a-Mo-Sb-S (24 at.% Sb and 23 at.% S, balance Mo) / ML-r2SCAN meta-GGA (remark: a learned potential made the glass) / zero-frequency dielectric constant: 19.8